# Properties predicted by machine learning for possibly hypothetical materials (not first-principles results)

- NdBi₂O₄I (No. 4): ML-r²SCAN vibrational free energy F_vib at T = 600 K -128 meV atom⁻¹